compound  space group  system  theory  remark  result
AlS$_{6}$Sc$_{2}$Y  No. 146  -  ML-r²SCAN  -  G 36 GPa
AgP$_{3}$SiSn (2 0 1) surface  No. 62  -  an ML model of the study of adsorption in HSE06 (starting from r²SCAN+rVV10's structures)  -  CO adsorption energy (HSE06) -0.5 eV
non-crystalline Hf$_{0.54}$Si$_{0.46}$O$_{1.48}$N$_{0.35}$  -  -  ML-r²SCAN with HSE06's shift  a learned potential made the glass; this method failed a lab check  predicted Tauc optical gap 4.5 eV
non-crystalline SnO$_{2}$–SrO–La$_{2}$O$_{3}$–Nb$_{2}$O$_{5}$ (67.4 mol% SnO$_{2}$, 23.9 mol% SrO, 4.9 mol% La$_{2}$O$_{3}$, 3.8 mol% Nb$_{2}$O$_{5}$)  -  -  ML-r²SCAN  a learned potential made the glass  static relative permittivity 15
C$_{2}$CoIrLa  No. 119  -  ML-HSE06  -  predicted E$_{g}$ 0.0 eV
PbTiO3/BaZrO3 on NdScO3(001)  -  -  an ML model of a dielectric-dependent hybrid + spin-orbit coupling  this method failed a lab check  ΔE$_{v}$ (PbTiO$_{3}$ relative to BaZrO$_{3}$) 1.4 eV
As2Te2S  R-3m  As migration by the vacancy mechanism, charge: 3, path: the easiest  ML-r²SCAN+rVV10 on a learned potential's paths  -  activation energy for migration 0.9 eV
amorphous Si65Al24B11 oxynitride with 22% N  -  -  ML-r²SCAN  a learned potential made the glass  static relative permittivity 5.5